Estimated by a model fitted to DFT

[ML-estimated HSE06] zinc-blende CdTe, vacancy-assisted Ba on Cd sites (with V_Cd) in the -2 charge state: diffusion barrier = 1.65 eV